| Formula | Symmetry | System | Method | Result |
|---|---|---|---|---|
| Ag2GeTe3 | Imm2 | (101) surface | ML-RPBE | O adsorption energy (RPBE) 1.40 eV |
| rhombohedral Y2Ga9Ni5Ag | R-3m | (10-14) surface plane | ML-DFT-r2SCAN | r2SCAN-calculated oxygen adsorption energy ΔE_O -1.21 eV |
| cubic CuZr2S4 | Fd-3m | (100) surface plane | ML-DFT-r2SCAN | r2SCAN-calculated hydrogen adsorption energy ΔE_H 0.37 eV |
| Li3Au | Fm-3m | (100) surface | ML-BEEF-vdW, on RPBE's structures | energy of adsorption Ead of sulfur at the BEEF-vdW level -2.69 eV |
| tetragonal ZnIr3W2 | P4/mmm | (110) surface plane | an ML model of the study of adsorption in HSE06 (starting from r²SCAN's structures) | HSE06 adsorption energy of CO -2.26 eV |
| ZrGa2-type TiAl2 | - | (131) surface plane | ML-RPBE | N adsorption energy (RPBE) -1.73 eV |
| tetragonal Cu7Ga | I4/mmm | (001) surface plane | ML-DFT-r2SCAN | r2SCAN-calculated oxygen adsorption energy ΔE_O 0.45 eV |
| orthorhombic Sr7Al4Si9 | Fmm2 | (111) surface plane | an ML model of the study of adsorption in HSE06 (starting from r²SCAN+rVV10's structures) | HSE06 ΔE_ads(H) -0.64 eV |
| trigonal MgZnPd3 | P-3m1 | (0001) surface plane | ML-RPBE | H adsorption energy (RPBE) -0.18 eV |
| ScSi2 | I4/mmm | (110) surface | ML-RPBE | C adsorption energy (RPBE) 2.17 eV |
| hexagonal Zr | P63/mmc | (0001) surface plane | ML-RPBE | N adsorption energy (RPBE) -2.84 eV |
| hexagonal TmRu3B2 | P6/mmm | (11-21) surface plane | ML-RPBE | adsorption energy of OOH calculated with the RPBE functional 2.21 eV |
| trigonal Zr4C3Cl2 | P-3m1 | (0001) surface plane | an ML model of the study of adsorption in HSE06+D4 (starting from r²SCAN+rVV10's structures) | ΔE_ads of H (HSE06-D4) 0.63 eV |
| Sn4Ge9As2Pd13 | R-3m | (10-14) surface | ML-RPBE | O adsorption energy (RPBE) 0.60 eV |
| Mn3InGaAs4 | P3m1 | (01-13) surface | ML-RPBE | Cl adsorption energy (RPBE) -0.84 eV |
| hexagonal Ca2TiN | P63/mmc | (10-10) surface plane | an ML model of the study of adsorption in HSE06+D4 (starting from r²SCAN's structures) | ΔE_ads of H (HSE06-D4) -1.10 eV |